Estimates for ideal, clean interfaces

monoclinic Bi2In4S9(001)/tetragonal SnO(001); ML-predicted r2SCAN+rVV10; work of separation W_sep: 0.4 J/m²
monoclinic Cu6Sn5(110)/orthorhombic BaB2Se6(001); ML-predicted r2SCAN+rVV10 (remark: this method failed a lab check: work of separation); work of separation W_sep: 0.5 J/m²